Surrogate-model predictions

crystal; symmetry; system; theory; remark; donor ionization energy (+1/0) [eV]
HfO2; Pca21; Zr on Hf's site next to interstitial Co; ML-predicted hybrid DFT (HSE06); shallow levels aren't counted; 1.74